Surrogate-model predictions for known or invented materials:

According to ML-DFT (r2SCAN), Au₅Ge₃La₃Si₂Sr₂ (I4₁md) has a resistivity at 300 K of 84 μΩ cm.
At the ML-r2SCAN+rVV10 level, Tl2SrNpSe4 (P2/m) shows a predicted band gap of 0.62 eV.